Machine-learning estimates for possibly hypothetical materials (not simulated directly)

crystal  space group  system  theory  ionization potential [eV]
monoclinic Ac₃LiTe₅(0 0 1) surface  C2/m, no. 12  -  ML-r²SCAN+rVV10  5.06
monoclinic La₂NiO₆Ti(0 1 1) surface  P2₁/c, no. 14  -  ML-r²SCAN+rVV10  4.83
cubic strontium magnesium fluoride (SrMgF₄)  F4̄3m, no. 216  (2 1 0) face  ML-r²SCAN  7.98
triclinic C₁₁H₁₁ClN₂O₆S(1 2̄ 0) surface  P1̄, no. 2  -  ML-r²SCAN+rVV10  6.16
rhombohedral NpO₁₂Sc₆(0001) surface  R3̄, no. 148  -  ML-r²SCAN  6.14
Be2CON2  Cmc21  (310) surface  ML-r²SCAN  6.26
monoclinic K₃O₅Re(1 0 1) surface  P2₁/c, no. 14  -  ML-r²SCAN  4.35
SrSc2Se4  Cm  (010) surface  ML-r²SCAN+rVV10  5.39
ScAl3O6  C2/c  (11-2) surface  ML-r²SCAN  6.97
hexagonal N₄Si₂Zr(123̄0) surface  P6₁, no. 169  -  ML-r²SCAN  5.17
Fe2TiO5  Cmmm  (001) surface  ML-r²SCAN  5.73
monoclinic Ca₂O₆PtSn(0 1 2) surface  P2₁/c, no. 14  -  ML-r²SCAN  5.37